Predictions of a model fitted to DFT for possibly hypothetical materials:

Compound	Symmetry	Method	Remark	Estimated band gap Eg [eV]
BaV2F12	Immm	an ML model of an optimally tuned hybrid with spin-orbit coupling	-	7.66
LuTeCl	Pmmn	ML-DD-r2SCANH with spin-orbit coupling	-	2.26
BaSr5Te6	C2/m	ML-HSE06	-	2.42
TlSn3Sc4Se8	P-1	ML-HSE06	-	0.00
Cs7Ti2SbF21	P-1	ML-GW (G0W0 from r2SCAN)	-	5.45
Ni3O2(BO3)	P2/m	ML-HSE06	-	0.19
Sc6Fe2Te	Immm	ML-HSE06	-	0.00
GeNb3Se6	P63/mcm	ML-HSE06	-	0.00
KAg3TeBa	C2/m	ML-HSE06	-	0.00
Sr4AgTe5	I4/m	ML-HSE06	-	0.00
Y5Ni2As4Se5	P42/mmc	ML-HSE06	-	0.00
YPd2Si2	I4/mmm	ML-HSE06	-	0.00
CoFeSi2O6	P-1	ML-HSE06	-	3.37
C12H8CoN8	P-1	ML-HSE06	-	3.39
Na2GaAlTe4	I-4	ML-HSEsol	-	2.54
BaGaFe4O7	P21	ML-HSE06	-	2.01
Sr3GeCl2	Immm	ML-HSE06	-	0.25
Ag3SeCl8	C222	ML-HSE06	-	0.00
Li3PaO4	I4/mmm	ML-HSE06	-	4.93
CaSnO3	C2/c	ML-DD-RSH-CAM with spin-orbit coupling	-	5.68
KHoNiWO6	P21	ML-HSE06	4f levels left out	4.43
Li7BiS2	Pnma	ML-evGW0	-	2.67
Cs3Rb16Ag11Bi6P4	C2	ML-GW (G0W0 from r2SCAN)	-	1.62
CaZrWO6	P-31c	ML-HSE06	-	4.92